Estimated by a model fitted to DFT

- bulk hexagonal BN, 1NN complex of the N vacancy with Mn at an interstitial site: estimated HSE06 (remark: shallow levels aren't counted) position of the 0/-1 level above the VBM 4.76 eV
- bulk 2H-WSe2, complex of Lu in place of one W atom and Si replacing a W atom: surrogate HSE06 energy released by the reaction Lu_W(-1) + Si_W(0) → Lu_W–Si_W(-1) 0.59 eV
- C (Fd-3m), oxygen replacing a carbon atom next to an extra, interstitial carbon atom: ML-estimated HSE06 (remark: shallow levels aren't counted) transition level for -1/-2 relative to the VBM 5.13 eV
- 4H-SiC, O on Si's site next to Ti on Si's site: estimated HSE06 association energy for O_Si(+2) + Ti_Si(0) → O_Si–Ti_Si(+2) 0.42 eV
- diamond cubic Si (Fd-3m), one Ge atom in place of a host Si atom and substitutional Pt on the Si site side by side: ML-estimated HSE06 reaction energy gain for Ge_Si(0) + Pt_Si(+1) → Ge_Si–Pt_Si(+1) 0.06 eV
- diamond-cubic Ge (Fd-3m), substitutional As on the Ge sublattice paired with substitutional Te on the Ge sublattice: ML-estimated HSE06 binding energy (positive if they attract) (As_Ge(+1) + Te_Ge(+2) + 2 e⁻ → As_Ge–Te_Ge(+1)) 0.29 eV
- Y3Al5O12 (Ia-3d), I_O bound to a nearest-neighbour O vacancy in the +3 charge state, garnet: ML-predicted HSE06 rate-limiting migration barrier 2.76 eV
- bulk 2H-MoS2, Re on the Mo site next to a C_i interstitial: ML-HSE06 (remark: shallow levels aren't counted) +1/0 ionization level above the VBM 0.68 eV
- wurtzite GaN, Fe on the Ga site next to a Nb_Ga substitution: estimated HSE06 reaction energy gain for Fe_Ga(0) + Nb_Ga(+2) → Fe_Ga–Nb_Ga(+2) 0.12 eV
- HfZrO4 (Pc), Ta_Hf substitutional defect as a nearest neighbour of one O atom in place of a host Hf atom, an ordered alloy: ML-estimated HSE06 pair binding energy (O_Hf(-4) + Ta_Hf(-1) → O_Hf–Ta_Hf(-5)) 0.7 eV
- wurtzite BeO, nearest-neighbor pair of a sodium interstitial and silicon on the beryllium site: ML-HSE06 binding energy (attraction positive) for Si_Be(-2) + Na_i(-1) → Si_Be–Na_i(-3) 2.71 eV
- zinc-blende GaAs, nearest-neighbour pair of substitutional Hf on the Ga site and N occupying one As site: ML-HSE06 (remark: shallow levels aren't counted) ε(+1/0) referenced to the valence band edge 1.19 eV
- zinc-blende GaP (F-43m), one Zn atom in place of a host Ga atom immediately neighbouring Ni at a site normally held by Ga: surrogate HSE06 (remark: shallow levels aren't counted) thermodynamic charge transition level (-1/-2) from the valence band 0.74 eV
- rutile SnO2, Ta_Sn-Li_i pair: ML-estimated HSE06 binding energy evaluated at the conduction band's bottom -0.31 eV
- Si2N2O (Cmc21), complex of Ga substituting for Si and a missing N atom: ML-estimated HSE06 binding energy (positive if they attract) (between neutral defects) 4.28 eV
- GaSb (F-43m), gold migration by the interstitial mechanism, zinc-blende, charge +1: surrogate r2SCAN hopping barrier for long-range diffusion 0.37 eV
- θ-Al2O3, C in place of one O atom next to S at an O site: estimated HSE06 fixed-charge binding energy for C_O(-2) + S_O(0) → C_O–S_O(-2) 0.63 eV
- InGaZnO4, +4 state of interstitially diffusing Pt, ordered crystalline: ML-estimated r2SCAN long-range migration barrier 1.58 eV
- Cu2O (Pn-3m), K on Cu's site next to La on Cu's site: estimated HSE06 charge-neutral pair binding energy 0.19 eV
- rhombohedral YOF, interstitial Si carrying total charge -2: surrogate HSE06 kinetic barrier to long-range diffusion 2.08 eV
- monoclinic ZrO2, V_Zr defect immediately neighbouring Lu at a site normally held by Zr: estimated HSE06 (remark: shallow levels aren't counted) ε(-3/-5) − E_V 2.27 eV
- GeO2, W interstitial with charge +2, rutile: ML-r2SCAN migration barrier 1.99 eV
- 2H-WS2 (P63/mmc), nearest-neighbour configuration of Ti on the W sublattice and Si substituting for W: estimated HSE06 fixed-charge binding energy (q = 0) 0.13 eV
- zircon, ZrSiO4, interstitial Ag with charge +2: estimated HSE06 hopping barrier for long-range diffusion 0.32 eV